Learned estimates of DFT results:

crystal & space group & system & functional & κL (isotopically pure) [W m⁻¹ K⁻¹] \\
\hline
RbCu2NbTe4 & Ama2 & T = 300 K & ML-r2SCAN+rVV10 & 0.5 \\